Formula, Space group, Method, Remark, Result
monoclinic BiHfWO6, "C2/m, monoclinic", ML-r2SCAN+U, without LO-TO splitting, highest phonon wavenumber at q = 0 (without LO–TO splitting) 817 cm-1
AuIn2/AlN(10-10) Schottky contact, -, ML-r2SCAN with HSE06 band edges, this method failed a lab check, n-type SBH 2.8 eV